Within an ML model of a dielectric-dependent hybrid + SOC, Ba0.5Sr0.5Sn0.25Ge0.75O3/NaNb0.5Sb0.5O3 on NdGaO3(001) (remark: this method failed a lab check) is found to have a hole barrier from the first layer into the second of 0.68 eV.
Within ML-r2SCAN, monoclinic Pd6Pt2V (C2/m, monoclinic) is found to have a predicted band gap of 0.00 eV.
triclinic BaCa3Si10O6N12 (P1, triclinic) was studied in ML-r2SCAN, where its formation energy equals -1.99 eV per atom.
Within ML-r2SCAN, a HfW/a-Al2O3 gate stack, with 2 O/nm² at the interface (remark: a learned potential made the glass) is found to have a unrelaxed work of separation of 3.26 J/m².
Within ML-r2SCAN, hexagonal W2CoZn3 (P63/mmc, hexagonal) is found to have a formation energy of 0.07 eV per atom.
Within ML-r2SCAN, Na3Cu2F7 (I4/mmm) is found to have a shear modulus of 28.0 GPa.
Within ML-r²SCAN with HSE06 band edges, substitutional chlorine on the oxygen site in triclinic sodium orthogermanate (P-1, triclinic) (remark: further charges may be stable) is found to have a transition level above valence band (+1/0) of 3.73 eV.
Within ML-r²SCAN+rVV10, the (110) facet of cubic Cd6SnTe8 (F-43m, cubic) is found to have a surface energy of 0.37 J/m².